Rh2Sn/Si(100) Schottky contact, with Ba segregation by ML-r²SCAN -> interfacial energy σ -0.8 J m⁻²
SrCa2CoZn2Si3 [Cmcm], (011) surface by ML-LDA -> work function 3.7 eV
Ti8BN7 [Fm-3m], (110) facet by ML-r²SCAN -> γ_surf 2.6 J m⁻²
amorphous N46Ta54 by ML-r²SCAN (remark: a learned potential made the glass; the modulus is about 15% above a fully relaxed glass's) -> tensile modulus 229 GPa
ZnFeCrO4 [Cm] by ML-r2SCAN+U -> hole effective mass mp* 3 m_e
Ca2MnO3 [Immm] by ML-PBEsol+U -> electronic part of the relative permittivity (εel) 4.3
amorphous SiLaBON (15.1 at.% Si, 12.8 at.% La, 12 at.% B, 45.7 at.% O and 14.4 at.% N) by ML-r2SCAN with HSE06's shift (remark: a learned potential made the glass; this method failed a lab check) -> predicted optical band gap Eg from the Tauc plot 4.9 eV
Rh(111) on Pt2Si(100) (ThH2 structure) by ML-r2SCAN+rVV10 (remark: this method failed a lab check) -> ideal work of separation (W_sep) 3.9 J m⁻²
interface of SrxPb1−xSnO3 (x = 0.5) with LaScO3, pseudomorphic on Sr0.5Pb0.5SnO3(001) by an ML model of a dielectric-dependent hybrid+SOC (remark: this method failed a lab check) -> VBM of Sr0.5Pb0.5SnO3 relative to LaScO3 0.5 eV
La3PO3 [R-3] by ML-r²SCAN -> electron band mass 0.9 m_e
Ag8Ru8O27 [R3m], (11-20) facet by ML-r²SCAN -> γ_surf 1.0 J m⁻²
SrLaTi6Cu5 [R3] by ML-r2SCAN+rVV10 -> predicted energy band gap 0.0 eV